Output of a DFT surrogate (not first-principles results)

[ML-r2SCAN meta-GGA] PtCu8Ag2 in P321: interband imaginary permittivity ε″ at 5 eV = 5.22
[ML-r2SCAN meta-GGA] Ba2TiPt7As3 in I-4m2, tetragonal: interband imaginary permittivity ε″ at 5 eV = 7.34
[ML-r2SCAN meta-GGA] NiRh6Zn in P4/mmm, tetragonal: interband imaginary permittivity ε″ at 5 eV = 4.96
[ML-r2SCAN meta-GGA] Mg5Rh2Ir in I4/mmm, tetragonal: interband imaginary permittivity ε″ at 5 eV = 5.25
[ML-r2SCAN meta-GGA] ScTa4Nb2 in Ama2, orthorhombic: interband imaginary permittivity ε″ at 5 eV = 12.9
[ML-r2SCAN meta-GGA] YIn5Zn7 in P1, triclinic: interband imaginary permittivity ε″ at 5 eV = 3.02
[ML-r2SCAN meta-GGA] SmPdP2 in I4/mmm, tetragonal: interband imaginary permittivity ε″ at 5 eV = 7.87
[ML-r2SCAN meta-GGA] Te2Ag17 in R-3m, rhombohedral: interband imaginary permittivity ε″ at 5 eV = 4.48
[ML-r2SCAN meta-GGA] Hf3Zn10Co2Ni2Ag in P4/mmm, tetragonal: interband imaginary permittivity ε″ at 5 eV = 8.7
[ML-r2SCAN meta-GGA] Mg3PtGa2CdSi2 in Amm2, orthorhombic: interband imaginary permittivity ε″ at 5 eV = 6.08
[ML-r2SCAN meta-GGA] ScFe2Sb3 in R3m: interband imaginary permittivity ε″ at 5 eV = 9.6
[ML-r2SCAN meta-GGA] Cr16BeB15 in Amm2, orthorhombic: interband imaginary permittivity ε″ at 5 eV = 11.2
[ML-r2SCAN meta-GGA] CaAl3Ga4 in Pc: interband imaginary permittivity ε″ at 5 eV = 3.90
[ML-r2SCAN meta-GGA] GaBe12 in I4/mmm, tetragonal: interband imaginary permittivity ε″ at 5 eV = 9.7
[ML-r2SCAN meta-GGA] BaCoCu in Immm, orthorhombic: interband imaginary permittivity ε″ at 5 eV = 3.76
[ML-r2SCAN meta-GGA] Y3NiGa3Sn2 in P-62m, hexagonal: interband imaginary permittivity ε″ at 5 eV = 7.69